However they are worded, all statements below give machine-learned estimates of the named method's results, not calculations or measurements. Some random noise has been added.

Property: binding energy (drop in energy from two distant neutral defects to one neutral pair); system: the Ta_Al substitutional defect in the first coordination shell of Bi at a site normally held by N in AlN (P63mc); ML-estimated HSE06 value: 0.01 eV.
In ML-estimated HSE06, the pairwise binding energy associated with a single Ti adatom immediately neighbouring substitutional Si on the Se site in monolayer MoSe2 (remark: all defects neutral) is 1.9 eV.
In the case of a single H interstitial with Sc at an interstitial site as its nearest neighbour in hafnon, HfSiO4 (remark: all defects neutral), the pair binding energy from ML-estimated HSE06 is 1.2 eV.
At the ML-estimated HSE06 level, the binding energy (drop in energy from two distant neutral defects to one neutral pair) for the nearest-neighbour configuration of a single Hf interstitial and an extra Ni atom between lattice sites in bulk 2H-WSe2 is 0.81 eV.
For the nearest-neighbour configuration of a single Te atom replacing O and the Ag-on-Hf substitution in monoclinic HfO2, the ML-estimated HSE06 complex binding energy (sum of the two neutral formation energies minus that of the neutral pair) is 4.0 eV.
Within the ML-estimated HSE06 approximation, the pairing energy (isolated neutral defects minus neutral pair, positive if bound) for a complex of vanadium at a site normally held by Te and Sn substituting for Te at nearest-neighbour separation in monolayer MoTe2 takes the value 0.8 eV.
At the ML-estimated HSE06 level, the pairwise binding energy for the nearest-neighbour pair of one F atom in place of a host Sb atom and the Pt_Ga substitutional defect in zinc-blende GaSb (remark: all defects neutral) is about 0.5 eV.
Evaluating the binding energy (neutral pair relative to its separate neutral parts, positive if bound) for ZnSe (F-43m) with the S_i defect sitting right next to one P atom in place of a host Se atom with ML-estimated HSE06 gives 1.11 eV.
For a complex of substitutional C on the O site and Zr on the Sn sublattice at nearest-neighbour separation in litharge-type SnO, we find the ML-estimated HSE06 pair binding strength (energy by which the neutral pair lies below its separate neutral constituents) to be 0.75 eV.
As for Au on the Zn sublattice and F at a site normally held by O in adjacent positions in the wurtzite ZnO lattice, the pair binding strength (energy by which the neutral pair lies below its separate neutral constituents) with ML-estimated HSE06 comes out at 2.96 eV.
Modelling a defect pair in wurtzite BeO with a single W interstitial next to Bi substituting for Be with ML-estimated HSE06, one finds that the defect-pair binding energy (all species neutral, positive for attraction) is 0.23 eV.
Within the ML-estimated HSE06 approximation, the binding energy (drop in energy from two distant neutral defects to one neutral pair) for one Ta atom in place of a host Ge atom adjacent to one Ni atom in an interstitial position in rutile GeO2 takes the value 0.8 eV.
For a system consisting of zinc-blende ZnS with Cr substituting for Zn sitting right next to the Mg_Zn substitutional defect (remark: all defects neutral), the ML-estimated HSE06 defect-pair binding energy is 1.24 eV.
Turning to the 1NN complex of Zn at a site normally held by B with Sb substituting for B in bulk hexagonal BN, the ML-estimated HSE06 defect binding energy (pair and separate parts all uncharged, positive means bound) amounts to 4.3 eV.
